Machine-learning estimates, not calculations

ML-predicted HSE06 predicts that Sc at a site normally held by Hf next to the Co_i defect in polar orthorhombic HfO2 (remark: shallow levels aren't counted) has a +3/+2 level, VBM-referenced of 0.29 eV.
estimated HSE06 predicts that a tungsten atom occupying a hafnium site beside barium at a zirconium site in HfZrO4 (space group Pc) (an ordered alloy) (remark: shallow levels aren't counted) has a transition level for 0/-1 relative to the VBM of 3.47 eV.
ML-HSE06 predicts that interstitial Fe beside Mg in place of one Zr atom in monoclinic ZrO2 (remark: shallow levels aren't counted) has a ε(+1/0) referenced to the valence band edge of 2.23 eV.
surrogate HSE06 predicts that the 1NN complex of one Sn atom in place of a host Al atom with Ga at a site normally held by Al in α-Al2O3 (space group R-3c) (remark: shallow levels aren't counted) has a ε(-1/-3) above the valence band maximum of 7.68 eV.